ML estimates for possibly hypothetical materials

At the ML-HSE06 level, a strontium self-interstitial in SrAgP3O9 [P212121] (remark: further charges may be stable) shows a transition level above valence band (+1/0) of 3.65 eV.
At the ML-r2SCAN with HSE06 band edges level, hydrogen at an interstitial site in ScZr2TaO8 [P-1] (remark: further charges may be stable) shows a transition level above valence band (+1/0) of 4.20 eV.
According to ML-HSE06, tin replacing indium in ordered In0.75Al0.25P [P-43m] (remark: further charges may be stable) has a transition level above valence band (+1/0) of 2.01 eV.
At the ML-DD-RSH-CAM level, silicon replacing vanadium in aluminum vanadate [I-4] (remark: further charges may be stable) shows a transition level above valence band (+1/0) of 1.98 eV.
At the ML-r2SCAN with HSE06 band edges level, a cadmium self-interstitial in cadmium phosphate [P21/c] (remark: further charges may be stable) shows a transition level above valence band (+1/0) of 3.69 eV.
According to ML-r2SCAN+rVV10 with HSE06 band edges, As on S's site in BaZrS3 [Pnma] (remark: further charges may be stable) has a transition level above valence band (+1/0) of 0.95 eV.
According to ML-DD-RSH-CAM, a boron self-interstitial in gamma-boron (remark: further charges may be stable) has a transition level above valence band (+1/0) of 2.12 eV.
At the ML-r2SCAN with HSE06 band edges level, a zirconium self-interstitial in MgZr2O5 [Cmcm] (remark: further charges may be stable) shows a transition level above valence band (+1/0) of 5.10 eV.
At the ML-r2SCAN with HSE06 band edges level, barium replacing potassium in B1 potassium hydride (remark: further charges may be stable) shows a transition level above valence band (+1/0) of 4.13 eV.
At the ML-HSE06 level, an iron-on-tungsten antisite in Fe2WO6 [P42/mnm] (remark: further charges may be stable) shows a transition level above valence band (+1/0) of 0.20 eV.
At the ML-DD-RSH-CAM level, bromine replacing oxygen in Ca4Sb2O [I4/mmm] (remark: further charges may be stable) shows a transition level above valence band (+1/0) of 1.74 eV.
According to ML-r2SCAN+rVV10 with HSE06 band edges, In on Cd's site in Cu2CdGeTe3Si [Cm] (remark: further charges may be stable) has a transition level above valence band (+1/0) of 0.88 eV.
At the ML-DD-RSH-CAM level, a vacancy on the selenium sublattice in Sr4Bi6Se13 [P21/m] (remark: further charges may be stable) shows a transition level above valence band (+1/0) of 1.10 eV.
According to ML-r2SCAN with HSE06 band edges, sulfur replacing oxygen in ordered Mg0.125Zn0.875O [P3m1] (remark: further charges may be stable) has a transition level above valence band (+1/0) of 0.36 eV.
At the ML-HSE06 level, fluorine replacing oxygen in RbH2I3O9 [P1] (remark: further charges may be stable) shows a transition level above valence band (+1/0) of 2.72 eV.
According to ML-r2SCAN with HSE06 band edges, Mg on N's site in Ca(N3)2 [Fddd] (remark: further charges may be stable) has a transition level above valence band (+1/0) of 2.78 eV.
According to ML-DD-RSH-CAM, Si on Al's site in GaAl3N4 [Pmn21] (remark: further charges may be stable) has a transition level above valence band (+1/0) of 5.75 eV.
According to ML-r2SCAN with HSE06 band edges, Li on Sr's site in SrIn2O4 [Pnma] (remark: further charges may be stable) has a transition level above valence band (+1/0) of 0.48 eV.
At the ML-HSE06 level, Cl on Bi's site in Bi2Si4O11 [P1] (remark: further charges may be stable) shows a transition level above valence band (+1/0) of 1.28 eV.
At the ML-HSE06 level, holmium replacing strontium in Sr2GaNbO6 [I4/m] (remark: further charges may be stable; 4f levels left out) shows a transition level above valence band (+1/0) of 4.22 eV.
According to ML-DD-RSH-CAM, lanthanum replacing scandium in CaSc2S4 [P1] (remark: further charges may be stable) has a transition level above valence band (+1/0) of 0.13 eV.
At the ML-DD-RSH-CAM level, silicon replacing aluminum in Al6InGaAs8 [I-42m] (remark: further charges may be stable) shows a transition level above valence band (+1/0) of 2.14 eV.
According to ML-r2SCAN with HSE06 band edges, C on O's site in Na2Ta4O11 [R-3c] (remark: further charges may be stable) has a transition level above valence band (+1/0) of 3.35 eV.
According to ML-r2SCAN with HSE06 band edges, oxygen replacing antimony in Ti2FePtSb2 [I-42d] (remark: further charges may be stable) has a transition level above valence band (+1/0) of 0.36 eV.